Calculated results with some random noise added

m-HfO2, complex formed by Hf-site Mg and Hf-site Nb (MgHf–NbHf) by approximate hybrid DFT (HSE06) → binding energy (positive if they attract) (Mg_Hf(-2) + Nb_Hf(+1) → Mg_Hf–Nb_Hf(-1)) 0.67 eV